# Output of a DFT surrogate for materials that may not exist (not first-principles results)

1. amorphous Si$_{17.9}$Ti$_{10.9}$Al$_{10.1}$O$_{37.2}$N$_{23.8}$: ML-r2SCAN+rVV10 (remark: a learned potential made the glass) Young's modulus 149 GPa
2. Fd-3m YRh2(110) on P63mc AlN(0001)B, fit 4: ML-r2SCAN+rVV10 with HSE06 band edges (remark: this method failed a lab check) electron barrier 2.09 eV
3. SrMgNi (P$\bar{6}$2m, hexagonal): ML-DFT (r2SCAN) plasma frequency 3.25 eV
4. TlRuO$_3$ (Pbca, orthorhombic): ML-r2SCAN+U formation energy -1.04 eV/atom
5. Nb$_2$Bi$_4$Pd$_9$Pt$_9$ (C2, monoclinic), (0 0 1) slab: ML-DFT (r2SCAN) work function 4.30 eV
6. Fm-3m TbAs(100) on P42/mnm MgTa2O6(100): ML-r2SCAN+rVV10 with HSE06 band edges (remark: this method failed a lab check; 4f levels left out) electron barrier 0.45 eV
7. Mg$_2$Ga$_4$SnS$_{10}$ (Cmce, orthorhombic): ML-hybrid DFT (HSE06) estimated band gap 2.24 eV
8. Lu2Sn5S7O (Pc), (001) surface: ML-DFT (r2SCAN) ionization potential 5.06 eV
9. GeAg$_3$ (Pm$\bar{3}$m, cubic), (1 1 0) slab: ML-DFT (PBEsol) work function 4.45 eV
10. amorphous HfSbS (atomic ratio Hf:Sb:S = 10:47:43): ML-r2SCAN with HSE06's shift (remark: a learned potential made the glass; this method failed a lab check) estimated Tauc gap 0.88 eV
11. amorphous Ge54H41C5 at 2.280 g/cm³: ML-r2SCAN+rVV10 (remark: a learned potential made the glass) formation energy 0.27 eV/atom
12. Al (Fm-3m), dilute Mn solute: ML-DFT (r2SCAN) heat of solution from its element -0.61 eV
13. Pb$_3$MgSeS$_3$ (I$\bar{4}$3m, cubic), (1 0 0) slab, from the bulk band edges: ML-hybrid DFT (HSE06) ionization potential 4.99 eV
14. Cmcm HfGe2(001) on I4/mcm BaTe2(100): ML-r2SCAN+rVV10 with HSE06 band edges (remark: this method failed a lab check) electron barrier 0.95 eV
15. C2/m In$_2$Ge$_2$O$_7$(010)/P6$_3$/mmc MoTe$_2$(0001), lattice match 2: ML-r2SCAN+rVV10 (remark: this method failed a lab check) work of separation 0.50 J/m²
16. GaAlP$_2$ (R3m, rhombohedral), vanadium at the Ga position, under the most favorable growth conditions for the defect: ML-r2SCAN with HSE06 band edges (remark: further charges may be stable) formation energy with Fermi level in mid gap 1.58 eV